Cr3Os on amorphous HfO2
functional: ML-DFT (r2SCAN)
remark: a learned potential made the glass; this method failed a lab check
Φ_m,eff: 4.03 eV

crystalline Pd3Ta/a-Al2O3, interfacial oxygen 2 nm⁻²
functional: ML-DFT (r2SCAN)
remark: a learned potential made the glass; this method failed a lab check
Φ_m,eff: 4.74 eV